Machine-learned estimates follow: all values approximate what the named method would give, and none is a calculation or measurement. Some random noise has been added.

The ML-predicted r2SCAN functional places the relaxed adhesion energy (work per area to split the interface, minimized over which surface keeps the impurity) for the interface between Na (110) and polar orthorhombic hafnia-type ZrO2 (210) containing H at 8.6 atoms per nm² (remark: not checked against measurements) at about 1.2 J/m2.
With exchange and correlation described by ML-predicted r2SCAN, the film-substrate work of separation (including relaxation, with the impurity remaining on the surface where it is more stable) for the interface between Bi (0001) and NiSi (111) containing N at an areal density of 2.6 nm^-2 (remark: not checked against measurements) is about 0.7 J/m2.
If you need the relaxed work of separation (impurity left on the energetically preferred surface) for a film of Pb (111) on Ti-ended Ti2AlC (0001) with a sheet density of 6.9e14 C atoms per cm² at the interface (remark: not checked against measurements), ML-predicted r2SCAN gives 1.5 J/m2.
For the relaxed work of separation (cost per unit area of detaching the film, with the impurity on the more favourable face) of the Rh (111)-on-LiGaO2 (010) interface carrying 13.7 atoms/nm² of C (remark: not checked against measurements), ML-predicted r2SCAN yields 0.92 J/m2.
As for TiN (001) on Mo-ended Mo3Si (110) with 10.9 atoms of P per square nanometre between them (remark: not checked against measurements), the interfacial work of separation with ML-predicted r2SCAN comes out at 0.45 J/m2.
For a system consisting of WB (112) covered first with 5.2 S atoms per square nanometre and then with Cr (110) (remark: this method has passed no lab check, and failed one on pairs that react), the ML-predicted r2SCAN+rVV10 relaxed interfacial work of separation is about 1.80 J/m2.
Checked the ML-predicted r2SCAN film-substrate work of separation (including relaxation, with the impurity remaining on the surface where it is more stable) for a layer of Ag (001) on a substrate of RuB2 (110) with Cl at a dose of 1.4e15 cm^-2 sandwiched between them (remark: not checked against measurements) and got about 1.7 J/m2.
The value we adopt for the ML-predicted r2SCAN interfacial work of separation (both surfaces relaxed, impurity retained by the one that binds it more strongly) of the interface between NiAl (110) and ZrC (001) containing N at an areal density of 8.3 nm^-2 (remark: not checked against measurements) is about 1.5 J/m2.
The entry for a layer of Ru (0001) on a substrate of O-ended PdCoO2 (0001) with C at an areal density of 12.5 nm^-2 sandwiched between them (remark: not checked against measurements) records the ML-predicted r2SCAN relaxed separation energy per unit area as 2.2 J/m2.
For reference, the ML-predicted r2SCAN work of separation (relaxed separated slabs minus the joined interface, per unit area, with the impurity on its preferred side) for the Ir (111)/LaPO4 (001) junction incorporating H at an areal density of 3.3 nm^-2 (remark: not checked against measurements) is 0.3 J/m2.
The ML-predicted r2SCAN result for the work of separation of RuAl (110)/SrHfO3 (001) with Al at 7.4 atoms per nm² between film and substrate (remark: not checked against measurements) is 1.57 J/m2.
Evaluating the interfacial work of separation (both surfaces relaxed, impurity retained by the one that binds it more strongly) for the Mo (110)/TaN-ended Ta2N (11-21) boundary decorated with P at a dose of 9.8e14 cm^-2 (remark: not checked against measurements) with ML-predicted r2SCAN gives about 2.79 J/m2.
Using ML-predicted r2SCAN+rVV10, we find that the work of separation for Al (001) bonded to β-gallia-type Ga2O3 (010) with 5.8e14 atoms/cm² of P in between (remark: this method failed a lab check: a work of adhesion's change between two substrates) is 1.6 J/m2.
Entry for W (110) bonded to polar orthorhombic hafnia-type ZrO2 (110) with 5.4 Si atoms per square nanometre in between (remark: this method failed a lab check: a work of adhesion's change between two substrates): ML-predicted r2SCAN+rVV10 impurity-modified work of separation = 1.45 J/m2.
The work of separation obtained with ML-predicted r2SCAN+rVV10 for Ta (110) on Ta2O5 (100) with Mg at 11.2 atoms per nm² between them (remark: this method failed a lab check: a work of adhesion's change between two substrates) is 2.47 J/m2.
